Estimates for ideal, clean interfaces

* trigonal tantalum hemicarbide (0001) deposited on α-Co2Si(001): ML-predicted r2SCAN+rVV10 work of separation (WoS) 5 J m-2
* hexagonal yttrium disilicide (11-20) deposited on hexagonal SrPd5(10-10): ML-predicted r2SCAN+rVV10 work of separation (WoS) 3.8 J m-2
* anti-ThCr2Si2-type Gd2BiO2(101) deposited on cubic LaNi2(100): ML-predicted r2SCAN+rVV10 work of separation (WoS) 2.2 J m-2
* hexagonal zirconium diboride (10-11) deposited on cubic TiIr3(110): ML-predicted r2SCAN+rVV10 work of separation (WoS) 4.8 J m-2
* orthorhombic AuSn4(001) deposited on inverse perovskite Ti3InN(111): ML-predicted r2SCAN+rVV10 work of separation (WoS) 2.3 J m-2
* orthorhombic Cu3Sn(100) deposited on body-centered cubic lithium(111): ML-predicted r2SCAN+rVV10 work of separation (WoS) 1.9 J m-2
* hexagonal beryllium(0001) deposited on orthorhombic bismuth sulfide (100): ML-predicted r2SCAN+rVV10 (remark: this method failed a lab check: work of separation) work of separation (WoS) 0.6 J m-2
* Fm-3m Ag(100) on P42/mnm MgF2(110): ML-predicted r2SCAN+rVV10 (remark: this method failed a lab check: work of separation) work of separation (WoS) 0.5 J m-2
* Imma Zn2SnO4(100) [spinel (110)] on Fm-3m HfO2(110): ML-predicted r2SCAN+rVV10 work of separation (WoS) 2.4 J m-2
* defect chalcopyrite zinc indium selenide (100) deposited on tetragonal InGaP2(100) [zincblende (110)]: ML-predicted r2SCAN+rVV10 work of separation (WoS) 0.7 J m-2
* hexagonal NbAu2(10-11) deposited on orthorhombic strontium hafnate (001): ML-predicted r2SCAN+rVV10 (remark: this method failed a lab check: work of separation) work of separation (WoS) 1.6 J m-2
* tetragonal Nb5Se4(110) deposited on rhombohedral nickel carbide (10-14): ML-predicted r2SCAN+rVV10 work of separation (WoS) 2.4 J m-2
* cubic Cu3VS4(110) deposited on cubic barium fluoride (110): ML-predicted r2SCAN+rVV10 work of separation (WoS) 0.6 J m-2
* face-centered cubic lead(100) deposited on orthorhombic YGe3(001): ML-predicted r2SCAN+rVV10 work of separation (WoS) 1.1 J m-2
* hexagonal YGa2(11-20) deposited on hexagonal Ta2AlC(0001): ML-predicted r2SCAN+rVV10 work of separation (WoS) 3.8 J m-2
* TiO2-terminated barium titanate (001)/cobalt aluminide (110) interface: ML-predicted r2SCAN+rVV10 (remark: this method failed a lab check: a work of adhesion's change between two substrates) interfacial cleavage energy 1.8 J m-2